Values estimated by a neural network for materials that may not exist (not simulated directly).

We ran ML-r²SCAN+rVV10 on the (102) surface of Ga7AlSb4P4 (P-42m) and found that its surface energy is 0.8 J/m2.
We ran ML-r²SCAN+rVV10 on Ba6NiAg2 (P21/c) and found that its bulk modulus is 14 GPa.
We ran ML-r2SCAN on the (010) surface plane of Al8SiO14 (Pmc2_1) (from the bulk band edges) and found that its ionization energy is 8.3 eV.
When the Rh(001)/wolframite-structured InTaO4(010) interface is calculated with ML-r²SCAN+rVV10 with HSE06 band edges, the electron barrier is 2.0 eV.
When the β-Al1.25In0.25Ga0.5O3/β-Al0.25In0.5Ga1.25O3 interface, (010) orientation, at the in-plane lattice constant of β-Al0.25Ga1.75O3 is calculated with an ML model of a dielectric-dependent hybrid + spin-orbit coupling (remark: this method failed a lab check), the electron barrier from the first layer into the second is -1.1 eV.
When Rb2AuBr7 (I4/mmm) is calculated with ML-HSE06, the predicted band gap is 1.7 eV.
When Pu(OH)Br (P6_3mc) is calculated with ML-HSE06, the predicted band gap is 2.3 eV.
We ran ML-r²SCAN with HSE06 band edges on a tantalum-for-chromium substitution in Cr2O3(PO4)2 (Pnma) (in the growth that favours it most) (remark: further charges may be stable) and found that its formation energy with Fermi level in mid gap is 2.3 eV.
When Ga at infinite dilution in Mn (I-43m) is calculated with ML-r2SCAN, the heat of solution from its element is -0.8 eV.
We ran ML-r2SCAN on LaBiO2S (I4mm) (at 300 K) and found that its isotopically pure lattice thermal conductivity is 2.9 W/(m K).
When amorphous Fe87P8Co5 is calculated with ML-r2SCAN (remark: a learned potential made the glass), the formation energy is 0.0 eV/atom.
When the crystalline NbZr/Al2O3 interface is calculated with ML-r2SCAN (remark: a learned potential made the glass), the unrelaxed work of separation is 3.7 J/m².